Machine-learning estimates, not calculations

compound, functional, work of separation [J/m²]
Cr (100) deposited on Ti2GaC (0001), estimated r²SCAN+rVV10, 3.2
Os (0001) deposited on NdTe (100), estimated r²SCAN+rVV10, 2.5